# Machine-learning estimates for possibly hypothetical materials (not simulated directly)

At the ML-r²SCAN level, a (100)-oriented Ce3ZnS6 surface (Cmc21) shows a work function φ of 4.65 eV.
At the ML-r2SCAN+U level, a (101)-oriented CdCu3Ni2O6 surface (I41/amd) (from the bulk band edges) shows an ionisation energy of 4.74 eV.
At the ML-r2SCAN with HSE06's shift level, amorphous Si-P-Al-O (cation ratio Si:P:Al = 73:22:5) (remark: a learned potential made the glass; this method failed a lab check) shows an estimated optical band gap Eg from the Tauc plot of 7.74 eV.
According to ML-r²SCAN, the (331) surface of ZnCo2NiPt2 (Cmmm) has a specific surface energy of 1.84 J/m^2.
At the ML-r2SCAN, without spin-orbit coupling, over all directions level, Na2Ti2Ag4SnW3O18 (Cm) shows an average electron effective mass of 1.53 m0.
According to ML-r²SCAN, the (011) surface of Y2Pt3Al2 (Ibam) has a work function φ of 3.56 eV.
According to ML-HSE06, C13H14O2Te2 (Cm) has an estimated energy band gap of 2.72 eV.
At the ML-r²SCAN level, (V,Sc)Ox-inserted amorphous SiO2/HfO2 (inserted cations: 75% V, 25% Sc) (remark: a learned potential made the glass; this method failed a lab check; the HfO2 is largely crystalline) shows a ΔVt of -0.181 V.
According to ML-r²SCAN, Ta and In on each other's sites in InTa (Pm-3m) (charge: 0) has a total energy change on exchanging the positions of two nearby atoms of 1.27 eV.
According to ML-r2SCAN+rVV10, amorphous La-Hf-Si-Al-O (cation ratio La:Hf:Si:Al = 41:31:15:13) (remark: a learned potential made the glass) has an E of 98 GPa.
According to ML-r²SCAN, Hf in Pt at 650 K has a ΔG_seg at grain boundaries of -0.04 eV.
According to ML-r2SCAN with HSE06 band edges, Co on Mg's site in Mg5Se4S (Immm) (in the growth that favours it most) (remark: further charges may be stable) has a formation energy with the Fermi level at midgap of 0.50 eV.
At the ML-r2SCAN+rVV10 level, CuGaS2(101) (I-42d) covered by CaSnO3(01-12) (R-3) (remark: this method failed a lab check) shows a work of interfacial separation of 0.92 J/m^2.
At the ML-HSE06 level, SrAg2Sb2 (P4/nmm) shows an estimated energy band gap of 0.00 eV.
According to ML-r²SCAN, Mg4V10MoO23 (I213) has a bulk modulus of 170 GPa.
According to ML-r²SCAN, a (110)-oriented Sr2InPb surface (Fm-3m) has a work function φ of 3.03 eV.
At the ML-r²SCAN level, Ba12Ca16Cu2Pd (Cmcm) shows an estimated energy band gap of 0.00 eV.
According to ML-r²SCAN, amorphous Co62Hf21P9Ni8 (remark: a learned potential made the glass) has a density (d) of 10.58 g/cm³.
According to ML-r²SCAN, RhSb/ZnO(000-1) has an interface energy per unit area of 1.37 J/m^2.
At the ML-r²SCAN level, Ba4InSn (C2/c) shows a bulk modulus of 17.1 GPa.
At the ML-r2SCAN+rVV10 with HSE06 band edges level, a Pd(100) (Fm-3m)/SrV2O6(100) (Pnma) Schottky contact (remark: this method failed a lab check) shows a Schottky barrier Φn of 0.42 eV.
According to ML-r2SCAN+rVV10, Rb3SeI6Br (P3m1) has an average electron effective mass of 0.44 m0.
According to ML-r²SCAN, (Ra,Nd)Ox-inserted amorphous SiO2/HfO2 (inserted cations: 75% Ra, 25% Nd) (remark: a learned potential made the glass; this method failed a lab check; the HfO2 is largely crystalline) has a ΔVt of -0.997 V.
According to ML-r²SCAN, a neutral sulfur vacancy in Mg2InBi4S9 (Cm) (sulfur-rich environment) has a formation enthalpy of 1.26 eV.